ML-DFT (r2SCAN) predicts that the (101) face of BaLa2Ag2S8 [Pnn2, No. 34] has an ionization potential of 4.51 eV. ML-DFT (r2SCAN) predicts that the (122) surface of Zr7CN8 [P-1] has an ionization potential of 4.18 eV. ML-DFT (r2SCAN) gives the (011) face of TiFeCu2BO6 [P-1, No. 2] an ionization potential of 5.03 eV. ML-DFT (r2SCAN) gives the (100) face of La5Ta2O12 [C2/m, No. 12] an ionization potential of 2.09 eV. ML-r2SCAN+U predicts that the (110) face of CuSc2O4 [I41/amd, No. 141] has an ionization potential of 5.63 eV. ML-DFT (r2SCAN) predicts that the (110) face of K2Li2Bi2O5 [Cmcm, No. 63] has an ionization potential of 4.36 eV. ML-DFT (r2SCAN) predicts that the (112) surface of MgZnS2 [P-4m2] has an ionization potential of 6.53 eV. ML-DFT (r2SCAN) predicts that the (10-14) surface of Ga2S3 [R-3c] has an ionization potential of 6.55 eV. ML-DFT (r2SCAN) predicts that the (111) face of Ga3Al8IrSe18 [P21/m, No. 11] has an ionization potential of 5.47 eV. ML-r2SCAN+rVV10 predicts that the (101) face of CuCdInS3 [C2221, No. 20] has an ionization potential of 5.35 eV. ML-r2SCAN+U predicts that the (023) surface of MnTi2S5 [Cmcm] has an ionization potential of 5.88 eV. ML-DFT (r2SCAN) predicts that the (110) surface of Ca4ZrN4 [P-1] has an ionization potential of 2.56 eV. ML-r2SCAN+rVV10 gives the (001) face of K2LaCeS4 [P2/m, No. 10] an ionization potential of 1.39 eV. ML-DFT (r2SCAN) predicts that the (010) surface of Rb6Ni5Br16 [Cmce] has an ionization potential of 5.50 eV. ML-DFT (r2SCAN) gives the (100) face of Cs2KSbF6 [Fm-3m, No. 225] an ionization potential of 4.96 eV. ML-DFT (r2SCAN) gives the (100) surface of ZnCN2 [I-4m2] an ionization potential of 5.85 eV. ML-DFT (r2SCAN) predicts that the (100) face of AuScTe2O8 [F-43m, No. 216] has an ionization potential of 6.43 eV. ML-r2SCAN+rVV10 predicts that the (22-1) face of C7H11NNiO8 [P-1, No. 2] has an ionization potential of 5.78 eV. ML-DFT (r2SCAN) gives the (10-10) surface of BaAl12O19 [P63/mmc] an ionization potential of 5.62 eV. ML-r2SCAN+rVV10 gives the (101) face of Mg2Cd2Te3Se [C2, No. 5] an ionization potential of 5.91 eV. ML-r2SCAN+rVV10 gives the (001) surface of LiGdBr4 [P-1] an ionization potential of 7.67 eV. ML-DFT (r2SCAN) predicts that the (001) face of RbN5Te8 [P2, No. 3] has an ionization potential of 4.57 eV. ML-DFT (r2SCAN) gives the (100) face of Ga4Sc2O9 [C2/m, No. 12] an ionization potential of 6.95 eV. ML-r2SCAN+U predicts that the (110) face of BaLaON [Pca21, No. 29] has an ionization potential of 2.16 eV. ML-DFT (r2SCAN) predicts that the (010) face of TlO(OH) [Pmn21, No. 31] has an ionization potential of 6.25 eV. ML-DFT (r2SCAN) predicts that the (100) face of Cs4TiSiAs4 [I222, No. 23] has an ionization potential of 2.09 eV. ML-DFT (r2SCAN) gives the (102) surface of NaMgAs [P4/nmm] an ionization potential of 3.57 eV. ML-DFT (r2SCAN) gives the (0001) face of TlBiO3 [P6322, No. 182] an ionization potential of 5.26 eV. ML-DFT (r2SCAN) predicts that the (11-20) face of SnAlAsS [R3m, No. 160] has an ionization potential of 5.19 eV. ML-r2SCAN+rVV10 gives the (100) surface of RbCuSe [Cmcm] an ionization potential of 3.70 eV. ML-DFT (r2SCAN) gives the (0001) face of GdSc11O17 [P63/mmc, No. 194] an ionization potential of 3.63 eV. ML-DFT (r2SCAN) gives the (110) face of TcO(SbO4) [P4/n, No. 85] an ionization potential of 6.91 eV.